Estimates for ideal, clean interfaces

PbSe (100) covered by BaHI (001) was studied in surrogate r2SCAN+rVV10, where its work of separation equals 0.2 J/m². Within surrogate r2SCAN+rVV10, Fm-3m Pt(111) on Fm-3m HgF2(100) (remark: this method failed a lab check: work of separation) is found to have a work of separation of 1.5 J/m². Within surrogate r2SCAN+rVV10, V2Se9 (110) covered by HfB2 (0001) (remark: this method failed a lab check: work of separation) is found to have a work of separation of 3.5 J/m². InTe (110) covered by Ta2Ni (211) was studied in surrogate r2SCAN+rVV10, where its work of separation equals 2.3 J/m². Within surrogate r2SCAN+rVV10, P21/c Ag2SiS3(10-1) on Cccm SrGa2Te4(010) is found to have a work of separation of 0.6 J/m². Li (100) covered by Mg (10-10) was studied in surrogate r2SCAN+rVV10, where its work of separation equals 1.1 J/m². Pd2B (010) covered by FeSn (10-10) was studied in surrogate r2SCAN+rVV10, where its work of separation equals 2.6 J/m². Within surrogate r2SCAN+rVV10, Y3TaO7 (010) covered by ScSe (100) (remark: this method failed a lab check: work of separation) is found to have a work of separation of 0.9 J/m². Within surrogate r2SCAN+rVV10, SiC (110) [F-43m] covered by Mg (10-10) (remark: this method failed a lab check: work of separation) is found to have a work of separation of 2.4 J/m². In (101) covered by Ni3N (10-11) was studied in surrogate r2SCAN+rVV10, where its work of separation equals 3.2 J/m². Within surrogate r2SCAN+rVV10, YIr2 (111) covered by K (110) is found to have a work of separation of 1.2 J/m². CaWO4 (001) covered by Nb3Te (100) was studied in surrogate r2SCAN+rVV10 (remark: this method failed a lab check: work of separation), where its work of separation equals 1.7 J/m². Within surrogate r2SCAN+rVV10, I41/amd Sn(100) on Pnma Ni3B(010) is found to have a work of separation of 3.5 J/m². Lu2SiO5 (20-1) covered by Mo (110) was studied in surrogate r2SCAN+rVV10 (remark: this method failed a lab check: work of separation), where its work of separation equals 1.8 J/m². Within surrogate r2SCAN+rVV10, In6WO12 (0001) covered by Pa (110) (remark: this method failed a lab check: work of separation) is found to have a work of separation of 4.2 J/m². cubic La (111) covered by As (0001) was studied in surrogate r2SCAN+rVV10, where its work of separation equals 1.7 J/m².